Neural-network predictions.

At the ML-DFT (r2SCAN) level, Gd2Cu2O5 (Pbam) (at 300 K) shows a lattice thermal diffusivity (D_lat) of 1.1 mm²/s. According to ML-r²SCAN+U, monoclinic WO(PO4) (C2/c, No. 15) (temp. 300 K) has a lattice thermal diffusivity (D_lat) of 3.1 mm²/s. At the ML-DFT (r2SCAN) level, cubic ZnCaCr4S8 (F-43m, No. 216) (temp. 300 K) shows a lattice thermal diffusivity (D_lat) of 5 mm²/s. At the ML-DFT (r2SCAN) level, triclinic Li2UPtRh2S7 (P-1, No. 2) (temp. 300 K) shows a lattice thermal diffusivity (D_lat) of 1.7 mm²/s. At the ML-r²SCAN+rVV10 level, orthorhombic Ca2MgP2 (Cmc21, No. 36) (temp. 300 K) shows a lattice thermal diffusivity (D_lat) of 2.6 mm²/s. According to ML-DFT (r2SCAN), hexagonal B4S7 (P63/mcm, No. 193) (temp. 300 K) has a lattice thermal diffusivity (D_lat) of 5 mm²/s. According to ML-DFT (r2SCAN), Cu3PSe2S2 (Pmn21) (at 300 K) has a lattice thermal diffusivity (D_lat) of 1.4 mm²/s. At the ML-DFT (r2SCAN) level, cubic TaNiSn2PdW (F-43m, No. 216) (temp. 300 K) shows a lattice thermal diffusivity (D_lat) of 3.3 mm²/s. According to ML-DFT (r2SCAN), monoclinic BaCa(O2)2 (C2/m, No. 12) (temp. 300 K) has a lattice thermal diffusivity (D_lat) of 1.1 mm²/s. At the ML-r²SCAN+U level, monoclinic Ni(BrO3)2 (P21, No. 4) (temp. 300 K) shows a lattice thermal diffusivity (D_lat) of 0.8 mm²/s. At the ML-r²SCAN+U level, trigonal Rb14Cu2O9 (P-3, No. 147) (temp. 300 K) shows a lattice thermal diffusivity (D_lat) of 0.5 mm²/s. At the ML-DFT (r2SCAN) level, tetragonal BaSeO4 (I41/a, No. 88) (temp. 300 K) shows a lattice thermal diffusivity (D_lat) of 0.7 mm²/s. At the ML-r²SCAN+rVV10 level, tetragonal Na4Ag2Hg2GeTe6 (I-4, No. 82) (temp. 300 K) shows a lattice thermal diffusivity (D_lat) of 0.28 mm²/s. At the ML-DFT (r2SCAN) level, triclinic Lu3CuGeS7 (P1, No. 1) (temp. 300 K) shows a lattice thermal diffusivity (D_lat) of 0.9 mm²/s. At the ML-r²SCAN+rVV10 level, Fr2Pr2Zn2Te5S (R-3m) (at 300 K) shows a lattice thermal diffusivity (D_lat) of 0.8 mm²/s. According to ML-DFT (r2SCAN), trigonal Ba3CdTi2O8 (P-3m1, No. 164) (temp. 300 K) has a lattice thermal diffusivity (D_lat) of 0.6 mm²/s.